Learned estimates of DFT results for known or invented materials (not simulated directly)

We ran ML-r²SCAN on a crystalline zirconium nitride gate on amorphous hafnium silicate, with 2 O/nm² at the interface (remark: a learned potential made the glass) and found that its work of adhesion Wad for rigid separation is 2.62 J m-2.

We ran ML-r²SCAN on a SbGe gate on amorphous zirconia (remark: a learned potential made the glass) and found that its work of adhesion Wad for rigid separation is 0.46 J m-2.